Throughout this document, values are a machine-learned model's estimates of what the named functional would produce, not calculations or measurements. Some random noise has been added.

Using surrogate HSE06, we find that the pairing energy (isolated neutral defects minus neutral pair, positive if bound) for an interstitial Cr atom next to a single Cr interstitial in silicon is about 1.03 eV.
Estimated association energy (energy released on pairing, with all species neutral) for the Br-on-Ge substitution next to interstitial Pt in SiGe, ordered as zinc blende (the real alloy is random) (surrogate HSE06): 2.56 eV.
Modelling the SiV complex in germanium with a single Nb interstitial attached with surrogate HSE06, one finds that the interstitial detachment energy (cost of moving the added interstitial far from the cluster, all species neutral) is about 3.4 eV.
The short answer is that the surrogate HSE06 total complex binding energy (summed formation energies of the neutral constituents minus that of the neutral cluster) for a vacant site bordered by one Si and one Se in substitutional positions in germanium is 2.5 eV.
Method: surrogate HSE06; property: neutral binding energy (referenced to the two isolated neutral defects, positive if pairing is favoured); structure: a single Ru atom replacing Si immediately neighbouring substitutional W on the Ge site in SiGe; value: about 1.4 eV.
For the pair binding energy (neutral charge states, negative if unbound) for a pair of adjacent defects in SiGe (F-43m) comprising substitutional La on the Ge site and S substituting for Ge, the surrogate HSE06 value is 1.5 eV.
For a system consisting of the W interstitial paired with one Au atom in an interstitial position at nearest-neighbour distance in silicon, the surrogate HSE06 association energy (energy released on pairing, with all species neutral) is 0.7 eV.
